Neural-network predictions for known or invented materials (not calculations)

* Ti3Pt on ZnO(0001): ML-r2SCAN with HSE06 band edges (remark: this method failed a lab check) electron barrier height -0.6 eV
* HfNi₂Si₂/Si (111) metal-semiconductor junction: ML-r2SCAN with HSE06 band edges (remark: this method failed a lab check) electron barrier height 0.5 eV
* RhTe/AlN (10-10) metal-semiconductor junction: ML-r2SCAN with HSE06 band edges (remark: this method failed a lab check) electron barrier height 3.1 eV
* Pd₂Si/SiGe (110) metal-semiconductor junction: ML-r2SCAN with HSE06 band edges (remark: this method failed a lab check) electron barrier height 0.7 eV